Please note that all values here are machine-learned estimates of the indicated method's results, not actual calculations or measurements. Some random noise has been added.

Using ML-HSE06, we find that the binding energy (cost of moving the two defects far apart, all species neutral) for the Sc_i defect adjacent to a single As atom replacing N in bulk hexagonal BN is 1.05 eV.
For a system consisting of the nearest-neighbour configuration of the Y-on-Cu substitution and the Al_i defect in cuprite Cu2O (remark: all defects neutral), the ML-HSE06 pair binding energy is about 1.2 eV.
Using ML-HSE06, we find that the pairing energy (isolated neutral defects minus neutral pair, positive if bound) for Br substituting for O and substitutional H on the O site in adjacent positions in the wurtzite BeO lattice is 4.13 eV.
Using ML-HSE06, we find that the pair binding strength (energy by which the neutral pair lies below its separate neutral constituents) for a pair of adjacent defects in InGaZnO4 (P2/m) comprising the Co-on-Ga substitution and Ti at an interstitial site is about 2.8 eV.
This section concerns the nearest-neighbour pair of S on the O sublattice and Cl at an interstitial site in TiO2 (I41/amd), whose binding energy (drop in energy from two distant neutral defects to one neutral pair) in ML-HSE06 is 1.1 eV.
The ML-HSE06 pair dissociation energy (energy needed to split the neutral pair into isolated neutral defects) for the Pt-on-Si substitution adjacent to one S atom in place of a host C atom in 4H-SiC is 3.8 eV.
The ML-HSE06 functional places the neutral-state binding energy for a vacancy left by a missing In atom adjacent to an interstitial Li atom in bixbyite In2O3 at 4.0 eV.
This section concerns an adsorbed Li atom next to one O atom adsorbed on the sheet in monolayer WSe2 (remark: all defects neutral), whose defect-defect binding energy in ML-HSE06 is 1.24 eV.
The ML-HSE06 data give the pair binding energy (energy of the isolated neutral defects minus that of the neutral pair) for B on the Be sublattice paired with the Li_i defect at nearest-neighbour distance in wurtzite BeO as 1.56 eV.
